Within ML-r2SCAN+rVV10, a film of ZnSe(100) on RbErO2(0001) (remark: this method failed a lab check) is found to have a W_sep of 0.26 J/m2.
crystalline SiC deposited on a-HfO2, with 4.5 interfacial O atoms per nm² was studied in ML-r²SCAN (remark: a learned potential made the glass; this method failed a lab check), where its effective metal work function equals 4.01 eV.
Within ML-r²SCAN, Ti-doped hcp-Co at 850 K is found to have a segregation free energy at grain boundaries (ΔF_seg) of -0.30 eV.
a TiIr/AlGaAs2(110) Schottky contact was studied in ML-r²SCAN, where its interfacial energy γ equals 0.76 J/m2.
the Mg impurity in Ni at T = 450 K was studied in ML-r²SCAN, where its segregation free energy at grain boundaries (ΔF_seg) equals -0.59 eV.
Within ML-r²SCAN, rhombohedral Ga2Ti2N [R-3m] is found to have a K0 of 138 GPa.
orthorhombic CdGe11Se12 [Pmc2_1] was studied in ML-r2SCAN+rVV10, where its elastic shear modulus equals 18.5 GPa.
Within ML-r2SCAN with HSE06's shift, amorphous Zr97B3 oxynitride with 92% N (remark: a learned potential made the glass; this method failed a lab check) is found to have a predicted Tauc gap energy ET of 2.64 eV.
amorphous S75Ta25 oxynitride with 34% N was studied in ML-r²SCAN (remark: a learned potential made the glass), where its formation energy equals -1.72 eV atom⁻¹.
Ba0.5Pb0.5HfO3/LaScO3 on SrTiO3(001) was studied in an ML model of a dielectric-dependent hybrid with spin–orbit coupling (remark: this method failed a lab check), where its conduction band lineup (second layer measured from the first layer) equals 1.89 eV.
a film of Nb3Se4(10-10) on NiMnSb(111) was studied in ML-r2SCAN+rVV10 (remark: this method failed a lab check), where its W_sep equals 1.77 J/m2.
Within ML-r2SCAN+rVV10 with HSE06 band edges, the Cu(001)/ThO2(110) (fluorite structure) interface is found to have an electron barrier height of 3.01 eV.
Within ML-HSE06 with spin–orbit coupling, the junction between Cd0.1875Mg0.8125S and Cd0.375Mg0.625S on a (001) GaAs substrate (remark: this method failed a lab check) is found to have a conduction band lineup (second layer measured from the first layer) of -0.32 eV.
an Yb/β-Ga2O3(100) Schottky contact was studied in ML-r²SCAN, where its interfacial energy γ equals -6.49 J/m2.
Within ML-r2SCAN+rVV10, the (310) surface plane of tetragonal La5B4Te [I4/m] is found to have a surface energy γ of 0.78 J/m2.
Within ML-HSE06, a Ni atom occupying a Bi lattice site (Ni_Bi) in monoclinic bismuth(III) selenide [C2/m] (remark: further charges may be stable) is found to have an acceptor level (0/−) above Ev of 0.14 eV.